ML-r²SCAN predicts that Sc4Tc2Bi2CN (C2) has an elastic constant C33 of 207 GPa.